Estimates from a network trained on simulations for real and hypothetical materials (not simulated directly).

At the ML-r2SCAN+rVV10 level, a-Ge$_{0.57}$As$_{0.43}$ (remark: a learned potential made the glass) shows a formation energy of 0.09 eV/atom.

At the ML-r2SCAN+rVV10 with HSE06 band edges level, hexagonal cadmium sulfide (10$\bar{1}$0) covered by orthorhombic Cu$_{3}$Sn (021) (remark: this method failed a lab check) shows an electron barrier of 0.46 eV.

According to ML-r2SCAN, SrNi$_{2}$P$_{4}$ (space group Fddd) has a mean linear thermal expansion at 300 K of 11.1 ppm/K.

At the ML-r2SCAN+rVV10 level, tetragonal thorium oxysulfide (001) on monoclinic gallium oxide (100) (remark: this method failed a lab check) shows a work of separation of 0.46 J/m².

According to ML-r2SCAN, amorphous Fe53P8Zr23W16 (remark: a learned potential made the glass) has a formation energy of 0.01 eV/atom.

According to ML-r2SCAN, Y$_{3}$Ir$_{2}$Sn$_{4}$ (space group C2/m) has an energy of formation of -0.74 eV per atom.

According to ML-r2SCAN+rVV10, a-Bi$_{0.45}$Ag$_{0.33}$Te$_{0.22}$ (remark: a learned potential made the glass) has a Young's modulus of 33.9 GPa.

According to ML-r2SCAN+rVV10, hexagonal cobalt (0001) on cubic cadmium telluride (100) (remark: this method failed a lab check) has a work of separation of 1.62 J/m².

According to ML-HSE06+D3, ordered Zr$_{0.5}$Ti$_{0.5}$C (space group P2$_{1}$/c) has a predicted band gap of 0.00 eV.

According to ML-r2SCAN+rVV10 with HSE06 band edges, cubic potassium oxide (111) covered by hexagonal hafnium (0001) (remark: this method failed a lab check) has an electron barrier of 2.58 eV.

At the ML-r2SCAN+rVV10 level, Si$_{3}$O$_{4}$F$_{4}$ (space group P2$_{1}$/c) shows a bulk modulus of 20.3 GPa.

According to ML-PBEsol, Cu$_{3}$Ni$_{6}$Ag$_{3}$Ge$_{2}$B$_{3}$ (space group P2$_{1}$/m) has a resistivity at 300 K of 16.5 μΩ cm.

According to ML-r2SCAN, the (001) face of Ag$_{2}$CrCO$_{2}$F$_{5}$ (space group P$\bar{1}$) has an ionization potential of 6.05 eV.

According to ML-r2SCAN, Sr2MgInGa2Ag4 (space group I-4m2) has a plasma frequency of 5.24 eV.

At the ML-r2SCAN+rVV10 level, amorphous Al40La40Si20 oxynitride with 50% N (remark: a learned potential made the glass) shows a density of 4.73 g/cm³.

According to ML-r2SCAN+rVV10, Sn3Bi6Pd2Au (space group P-6m2) has a predicted band gap of 0.00 eV.

According to ML-r2SCAN and r2SCAN+rVV10, Cs$_{2}$PdBr$_{4}$ (cesium tetrabromopalladate(II)) (space group P4/mmm) has a static permittivity of 4.65.

At the ML-r2SCAN+rVV10 level, orthorhombic nickel monosilicide (001) on hexagonal Hf$_{5}$Al$_{3}$N (10$\bar{1}$1) (remark: this method failed a lab check) shows a work of separation of 3.79 J/m².

At the ML-r2SCAN level, SbO(AsO$_{4}$) (space group Pna2$_{1}$) shows a mean electron mass of 0.41 electron masses.

At the ML-HSE06+SOC level, In0.375Al0.625As0.9375Sb0.0625/GaAs on GaAs(110) (remark: this method failed a lab check) shows a hole barrier from the first layer into the second of 0.01 eV.

According to ML-HSE06, Cs$_{2}$FeCl$_{4}$F (space group P4/mmm) has a predicted band gap of 3.26 eV.

At the ML-r2SCAN+rVV10 with HSE06 band edges level, triclinic magnesium pyrovanadate (001) covered by FeB-type zirconium monogermanide (001) (remark: this method failed a lab check) shows an electron barrier of 0.41 eV.

According to ML-HSE06+SOC, an In$_{0.125}$Al$_{0.125}$Ga$_{0.75}$As/AlGaAs (Al content 18.75%) heterostructure, coherently strained to (001)-oriented GaAs (remark: this method failed a lab check) has an electron barrier from the first layer into the second of 0.16 eV.

At the ML-r2SCAN level, amorphous zirconium niobium oxynitride (Nb/(Zr+Nb) = 0.45, N/(N+O) = 0.39) (remark: a learned potential made the glass) shows a static dielectric constant of 29.6.